## TiSi2 (010) [Cmcm]/DyNiSb (100) interface
ML-r²SCAN+rVV10 results
remark: this method failed a lab check
separation work: 2.5 J m-2

## R-3m YOF(0001) on C2/m BaBiO3(10-1)
ML-r²SCAN+rVV10 results
remark: this method failed a lab check
separation work: 0.8 J m-2

## WS2 (0001)/Ag2ZnSnS4 (001) interface
ML-r²SCAN+rVV10 results
remark: this method failed a lab check
separation work: 0.4 J m-2

## Cd2GeAs4 (001)/tetragonal ZrO2 (001) interface
ML-r²SCAN+rVV10 results
remark: this method failed a lab check
separation work: 0.5 J m-2

## Pnma GeSe(001) on P42/mmc PtS(101)
ML-r²SCAN+rVV10 results
remark: this method failed a lab check
separation work: 0.8 J m-2

## CuAlS2 (101)/CuInS2 (101) interface
ML-r²SCAN+rVV10 results
remark: this method failed a lab check
separation work: 1.0 J m-2

## LiI (100)/IrAs3 (100) interface
ML-r²SCAN+rVV10 results
remark: this method failed a lab check
separation work: 0.4 J m-2

## Fddd SrN6(001) on I-4 ZnIn2Te4(100)
ML-r²SCAN+rVV10 results
remark: this method failed a lab check
separation work: 0.3 J m-2

## KBr (100)/Zr3GeO8 (101) interface
ML-r²SCAN+rVV10 results
remark: this method failed a lab check
separation work: 0.7 J m-2

## HgCdTe2 (001) [zincblende (100)]/CaF2 (110) interface, coincidence cell 2
ML-r²SCAN+rVV10 results
remark: this method failed a lab check
separation work: 0.2 J m-2

## I4/mmm In(101) on F-43m BeSe(110), fit 2
ML-r²SCAN+rVV10 results
remark: this method failed a lab check
separation work: 0.3 J m-2

## LaNi2 (100)/Li2S (111) interface
ML-r²SCAN+rVV10 results
remark: this method failed a lab check
separation work: 0.9 J m-2

## ScAlN2 (100) [wurtzite (11-20)]/MoB (001) interface, coincidence cell 2
ML-r²SCAN+rVV10 results
remark: this method failed a lab check
separation work: 2.5 J m-2

## LaRh2 (110)/Ni3Se2 (10-11) interface
ML-r²SCAN+rVV10 results
remark: this method failed a lab check
separation work: 2.4 J m-2

## Cd (10-11)/RuS2 (100) interface
ML-r²SCAN+rVV10 results
remark: this method failed a lab check
separation work: 1.2 J m-2

## cubic PbTiO3 (100)/As2Se3 (010) interface
ML-r²SCAN+rVV10 results
remark: this method failed a lab check
separation work: 0.5 J m-2

## Ti (0001)/Bi2Se3 (0001) interface
ML-r²SCAN+rVV10 results
remark: this method failed a lab check
separation work: 2.9 J m-2

## NiMnSb (110)/Pd (111) interface
ML-r²SCAN+rVV10 results
remark: this method failed a lab check
separation work: 3.6 J m-2

## Rh (110)/LaGaO3 (100) interface
ML-r²SCAN+rVV10 results
remark: this method failed a lab check
separation work: 2.0 J m-2

## P-4m2 Ga2AsP(112) [zincblende (110)] on Pm-3m RbAu(110)
ML-r²SCAN+rVV10 results
remark: this method failed a lab check
separation work: 0.8 J m-2

## P63/mmc Mg(0001) on I4/mmm SnF4(001), fit 2
ML-r²SCAN+rVV10 results
remark: this method failed a lab check
separation work: 3.1 J m-2

## NbAs (101)/ZrTe5 (010) interface
ML-r²SCAN+rVV10 results
remark: this method failed a lab check
separation work: 1.0 J m-2

## B (11-20)/TiS2 (0001) interface
ML-r²SCAN+rVV10 results
remark: this method failed a lab check
separation work: 1.6 J m-2

## Sr2Si (100)/SrN6 (001) interface
ML-r²SCAN+rVV10 results
remark: this method failed a lab check
separation work: 0.8 J m-2

## InBi (001)/KLaO2 (0001) interface
ML-r²SCAN+rVV10 results
remark: this method failed a lab check
separation work: 0.3 J m-2

## LiOH (001)/Y2S3 (10-1) interface
ML-r²SCAN+rVV10 results
remark: this method failed a lab check
separation work: 0.5 J m-2

## La2Si2O7 (001)/Ca3VN3 (001) interface
ML-r²SCAN+rVV10 results
remark: this method failed a lab check
separation work: 1.5 J m-2

## AlGaN2 (010) [wurtzite (10-10)]/SrS2 (112) interface
ML-r²SCAN+rVV10 results
remark: this method failed a lab check
separation work: 1.2 J m-2

## I4/m Nb4N5(100) on F-43m ScPtSb(100)
ML-r²SCAN+rVV10 results
remark: this method failed a lab check
separation work: 1.8 J m-2

## RuAl (100)/CsPbCl3 (100) interface
ML-r²SCAN+rVV10 results
remark: this method failed a lab check
separation work: 1.6 J m-2

## Ti2AlN (0001)/InSe (0001) [P6_3/mmc] interface
ML-r²SCAN+rVV10 results
remark: this method failed a lab check
separation work: 2.4 J m-2

## ZrN (100)/Cu2ZnSnS4 (001) interface, coincidence cell 2
ML-r²SCAN+rVV10 results
remark: this method failed a lab check
separation work: 2.0 J m-2